The following values are all machine-learning estimates of the named functional's results, rather than calculations or measurements. Some random noise has been added.

At the ML-predicted HSE06 level, the neutral-pair binding energy (positive when the pair is more stable than its separate neutral parts) for a complex of a single Fe interstitial and Re on the Ge sublattice at nearest-neighbour separation in SiGe (F-43m) is about 2.0 eV.
Note on a vacancy with two In and one Be on neighbouring lattice sites in Ge (remark: all defects neutral): total cluster binding energy with ML-predicted HSE06 is about 2.6 eV.
ML-predicted HSE06 | an interstitial Ag atom with a single F atom replacing Ge as its nearest neighbour in germanium | binding energy (neutral pair relative to its separate neutral parts, positive if bound) | 2.3 eV
The value we adopt for the ML-predicted HSE06 stepwise interstitial binding energy of a single Au interstitial added to a cluster of three Sb substituted next to a vacancy in Si (Fd-3m) (remark: all defects neutral) is about 3.48 eV.
With the ML-predicted HSE06 functional, the incremental binding energy (separate cluster and interstitial minus the combined complex, all neutral) for an extra Nb atom between lattice sites held at a vacant site bordered by three Sn in substitutional positions in germanium works out to about 2.35 eV.
Based on ML-predicted HSE06, the binding energy (energy released when two neutral defects form a neutral pair) for an interstitial O atom in the first coordination shell of one Ba atom in place of a host Si atom in SiGe (F-43m) is estimated at 1.43 eV.
The neutral-pair binding energy (positive when the pair is more stable than its separate neutral parts) that ML-predicted HSE06 assigns to the Fe-on-Ge substitution with a substitutional Bi atom as its nearest neighbour in Ge (Fd-3m) is about 1.8 eV.
Using ML-predicted HSE06, we find that the defect binding energy (pair and separate parts all uncharged, positive means bound) for a single Zn atom replacing Si with Hf at a site normally held by Si as its nearest neighbour in silicon is 1.01 eV.
We report the ML-predicted HSE06 pair dissociation energy (energy needed to split the neutral pair into isolated neutral defects) for a single Fe atom replacing Si directly beside a substitutional Ti atom in silicon as about 1.3 eV.
System: the nearest-neighbour pair of Cu substituting for Si and one S atom in place of a host Si atom in silicon (remark: all defects neutral); functional: ML-predicted HSE06; binding energy: about 2.19 eV.
Within the ML-predicted HSE06 approximation, the pair binding energy (energy of the isolated neutral defects minus that of the neutral pair) for one Co atom in place of a host Si atom and Pd on the Si sublattice side by side in silicon takes the value about 0.79 eV.
ML-predicted HSE06 puts the total binding energy (fully separated minus clustered, neutral charge states throughout) for the C2BiV complex in Si (Fd-3m) at 2.95 eV.
Our ML-predicted HSE06 estimate of the neutral complex binding energy for H at an interstitial site and interstitial S on neighbouring sites in SiGe, ordered as zinc blende (the real alloy is random) is 0.65 eV.
For the InNV complex in Ge (Fd-3m), ML-predicted HSE06 gives the total binding energy (fully separated minus clustered, neutral charge states throughout) as 2.91 eV.
For the pair stabilization energy (energy saved by combining two neutral defects into a neutral complex) for the first-neighbour pair formed by a single Cd atom replacing Ge and a single B interstitial in Ge, the ML-predicted HSE06 value is 1.43 eV.
Evaluating the stepwise interstitial binding energy for a vacancy decorated with one Mg on adjacent substitutional sites in Ge with one Mo atom in an interstitial position attached (remark: all defects neutral) with ML-predicted HSE06 gives about 2.12 eV.
